Surrogate-model predictions for possibly hypothetical materials (not simulated directly).

Calculations on Pd3Hf3In6Sb8 in R3, No. 146 with ML-r²SCAN+rVV10 yield an enthalpy of formation of -0.35 eV per atom. With ML-r²SCAN, we obtain for amorphous Hf67B20Si13 (remark: a learned potential made the glass) an energy of formation of -0.32 eV per atom. With ML-r²SCAN, we obtain for O-terminated diamond (001) covered by ZrCu5 an interfacial energy of -3.90 J m⁻². With ML-r²SCAN, we obtain for an isolated S solute atom in bcc Cr a ΔH_sol (elemental solute reference) of 1.29 eV. Calculations on alpha-BeSO4 with ML-r²SCAN yield an optical dielectric constant calculated with r2SCAN of 2.31. With ML-r²SCAN on a learned potential's paths, we obtain for interstitial carbon (C_i) diffusion in Sc4SnCSb in Cmcm, No. 63 (path: the easiest) a barrier height for migration of 1.13 eV. With ML-r²SCAN+rVV10, quasi-harmonic to first order, we obtain for Al2Cd3GaSb3Te3 in R3m a mean linear thermal expansion coefficient at room temperature from r2SCAN of 5.4 ppm/K. With ML-r²SCAN+rVV10, we obtain for Mg7ZnGa15Se30 in C2/c, No. 15 (remark: without LO-TO splitting) an ω_max(Γ) of 313 cm^-1. Calculations on hexagonal Co (10-10)/NbP (101) with ML-r²SCAN+rVV10 (remark: this method failed a lab check) yield a work per unit area to separate the interface into two free surfaces of 3.72 J m⁻². Calculations on PaMoPd2 in Cmcm with ML-r²SCAN, quasi-harmonic to first order yield a mean linear thermal expansion coefficient at room temperature from r2SCAN of 9.3 ppm/K. Calculations on the AlAs0.875P0.125–AlAs heterointerface, strained to GaAs (110) with ML-HSE06+SOC (remark: this method failed a lab check) yield a valence-band edge of the first layer above that of the second layer of -0.05 eV. Calculations on (Ba,Sr)O_x-inserted amorphous SiO2/HfO2 (inserted cations: 75% Ba, 25% Sr) with ML-r²SCAN (remark: a learned potential made the glass; this method failed a lab check; the HfO2 is largely crystalline) yield a V_t shift of -1.325 V. Calculations on Ge4AlSb3Se13 in P-1 with ML-r²SCAN yield a CBM effective mass of 0.58 m_0. Calculations on HfSrS3 in Pnma, No. 62 with ML-GW (G0W0 from r²SCAN) yield a predicted energy gap of 2.52 eV. Calculations on Ga (010) in contact with ZnAl2O4 (001) with ML-r²SCAN+rVV10 with HSE06 band edges yield a Schottky barrier height for electrons of 2.58 eV. With ML-r²SCAN, we obtain for a CrSi3 gate electrode on a-Al2O3 (remark: a learned potential made the glass) an unrelaxed W_sep of 1.32 J m⁻².